ML-r2SCAN+rVV10 gives amorphous Ge62Se38 (remark: a learned potential made the glass) a density of 4.90 g/cm^3.